Within ML-r2SCAN, SrZr2F10 in C2/c is found to have an average ħω_LO of 46 meV.
Within ML-r2SCAN, Ba9Na13K5O18 in Cm, No. 8 is found to have an average ħω_LO of 42 meV.
CuZn2O3 in C2 was studied in ML-r2SCAN, where its average ħω_LO equals 59 meV.
Within ML-r2SCAN, BaAg2O4 in P63mc is found to have an average ħω_LO of 35 meV.
Within ML-r²SCAN+rVV10 and r²SCAN, Mn2H8C5O5 in P2/m, No. 10 is found to have an average ħω_LO of 43 meV.
DyKTe2 in Cc, No. 9 was studied in ML-r²SCAN+rVV10 and r²SCAN, where its average ħω_LO equals 19 meV.
Within ML-r²SCAN+rVV10 and r²SCAN, YCaO2Cl in C2/m, No. 12 is found to have an average ħω_LO of 50 meV.
Sc2Ir2O7 in Fd-3m, No. 227 was studied in ML-r2SCAN, where its average ħω_LO equals 55 meV.
Within ML-r²SCAN+rVV10 and r²SCAN, Ca4RaBaSb4 in P-3m1, No. 164 is found to have an average ħω_LO of 18 meV.
Within ML-r²SCAN+rVV10 and r²SCAN, InYS3 in Ama2, No. 40 is found to have an average ħω_LO of 35 meV.
Within ML-r2SCAN, CeRbTe2 in R-3m, No. 166 is found to have an average ħω_LO of 18 meV.
Within ML-r2SCAN, Zr2Tm2O7 in C2/m, No. 12 is found to have an average ħω_LO of 68 meV.
ZrBaH6 in P2_1/c, No. 14 was studied in ML-r2SCAN, where its average ħω_LO equals 75 meV.
MgVB2Pb6F24 in R3c was studied in ML-r²SCAN+rVV10 and r²SCAN, where its average ħω_LO equals 35 meV.
C13H14N2O3S in P-1, No. 2 was studied in ML-r²SCAN+rVV10 and r²SCAN, where its average ħω_LO equals 48 meV.
Within ML-r2SCAN, Al6Zn11TeSe3S16 in P213 is found to have an average ħω_LO of 39 meV.